compound, theory, shortest film–substrate distance [angstrom]
tetragonal Ba2OTe (001) on a SiO2 (110) (I-42d) substrate, ML-r2SCAN+rVV10, 2.4